Estimated by a model fitted to DFT

Formula; Functional; Remark; Work of separation [J/m²]
VIr₃(110) [Pm-3m] on top of TiO₂(110) [P4₂/mnm]; ML-estimated r2SCAN+rVV10; this method failed a lab check: work of separation; 1.66
RhSi(111) [P2₁3] on top of ThN(111) [Fm-3m]; ML-estimated r2SCAN+rVV10; -; 4.47
Hf₂Si(101) [I4/mcm] on top of Ti₂GaC(0001) [P6₃/mmc]; ML-estimated r2SCAN+rVV10; -; 3.83
R-3 Pd20Te7(01-12) on Pm-3m ZrIr3(100); ML-estimated r2SCAN+rVV10; -; 3.77